Values estimated by a neural network for real and hypothetical materials:

ML-r2SCAN+rVV10 gives amorphous In94Ta6 oxide (remark: a learned potential made the glass) a tensile modulus of 108 GPa.
ML-DFT (r2SCAN) predicts that ScCu5Sn2 (No. 123) has an elastic shear modulus of 35.4 GPa.
ML-r2SCAN+U gives Ca4Mn3ScO12 (R-3m) (remark: without LO-TO splitting) a highest Γ-point phonon frequency of 762 cm⁻¹.
ML-DFT (r2SCAN) gives a dilute Pd solute in Rh (Fm-3m) a solution enthalpy referenced to the pure solute element of 0.32 eV.
ML-r2SCAN+U gives ThO2 (thorium oxide) (No. 14) an E_f of -3.92 eV/atom.
ML-DFT (r2SCAN) predicts that a dilute Zr solute in Cu (Fm-3m) has a solution enthalpy referenced to the pure solute element of 0.72 eV.
ML-DFT (r2SCAN) gives Nb2NiPd9 (P4/mmm) a plasma energy of 2.35 eV.
ML-r2SCAN+rVV10 predicts that monolayer SnO on Cu(110) has an unrelaxed separation energy per unit area of 1.23 J/m2.
ML-HSE06 with spin–orbit coupling predicts that a GaAs1−xSbx (x = 0.8125)/InP1−xSbx (x = 0.3125) heterostructure, pseudomorphic on GaSb(001) (remark: this method failed a lab check) has an E_v(GaAs0.1875Sb0.8125) - E_v(InP0.6875Sb0.3125) of 0.41 eV.
ML-r2SCAN+rVV10 with HSE06 band edges predicts that the cubic PrN (100)/trigonal HfSe2 (0001) interface (remark: 4f levels left out) has an E_v(PrN) - E_v(HfSe2) of 0.53 eV.
ML-DFT (r2SCAN) gives amorphous Ti48Zr29Ni23 (remark: a learned potential made the glass) a mass density (ρ) of 6.06 g/cm³.
ML-r2SCAN+rVV10 predicts that monoclinic BiVO4 (010) with a cubic RbH (100) overlayer (remark: this method failed a lab check) has an ideal work of separation of 0.60 J/m2.
ML-DFT (r2SCAN) gives a dilute Cu solute in Mg (elemental magnesium) (No. 194) a solution enthalpy referenced to the pure solute element of 0.34 eV.
ML-DFT (r2SCAN) gives Cr(OH)2·H2O (No. 146) a total (electronic + ionic) dielectric constant of 6.8.
ML-DFT (r2SCAN) predicts that a (110)-oriented Mg2CoIn8 surface (No. 123) has a work function of 3.98 eV.
ML-r2SCAN+rVV10 with HSE06 band edges predicts that the rhombohedral BaTiO3 (11-20)/cubic InAs (110) interface has an E_v(BaTiO3) - E_v(InAs) of -3.06 eV.